Surrogate-model predictions

1. CaS(100) (Fm-3m)/InGaO3(0001) (P63/mmc) interface: ML-predicted r2SCAN+rVV10 work of separation 0.8 J/m²
2. YPt2(110) (Fd-3m)/ScAuSn(110) (F-43m) interface: ML-predicted r2SCAN+rVV10 (remark: this method failed a lab check: work of separation) work of separation 2.5 J/m²
3. LaSn3(110) (Pm-3m)/NbSi2(10-10) (P6222) interface: ML-predicted r2SCAN+rVV10 work of separation 2.4 J/m²
4. PdSb2(110) (Pa-3)/Ca4As2O(001) (I4/mmm) interface: ML-predicted r2SCAN+rVV10 (remark: this method failed a lab check: work of separation) work of separation 1.1 J/m²
5. LaMg(110) (Pm-3m)/ZnS(110) (F-43m) interface: ML-predicted r2SCAN+rVV10 (remark: this method failed a lab check: work of separation) work of separation 1.8 J/m²
6. LaP(100) (Fm-3m)/ZrO2(111) (Fm-3m) interface: ML-predicted r2SCAN+rVV10 work of separation 0.7 J/m²
7. Fd-3m NdMg2(111) on P-3m1 SrMg2N2(0001): ML-predicted r2SCAN+rVV10 (remark: this method failed a lab check: work of separation) work of separation 1.6 J/m²
8. Pd(001) on a rutile-structured TiO2(100) substrate: ML-predicted r2SCAN+rVV10 (remark: this method failed a lab check: a work of adhesion's change between two substrates) work of separation 0.9 J/m²